Estimated by a model fitted to DFT

orthorhombic Cu3Al(001) grown on monoclinic BiVO4(11-1) was studied in ML-r2SCAN+rVV10 (remark: this method failed a lab check: work of separation), where its work of separation equals 1.1 J/m².
Na(110)/CrB-type TaB(101) was studied in ML-r2SCAN+rVV10 (remark: this method has passed no lab check, and failed one on pairs that react), where its work of separation equals 1.4 J/m².
Within ML-r2SCAN+rVV10, Sr(111) on IrO2(100) (rutile structure) (remark: this method has passed no lab check, and failed one on pairs that react) is found to have a work of separation of 3.9 J/m².
Within ML-r2SCAN+rVV10, tetragonal YSi2(101) grown on hexagonal Tc(0001) is found to have a work of separation of 3.8 J/m².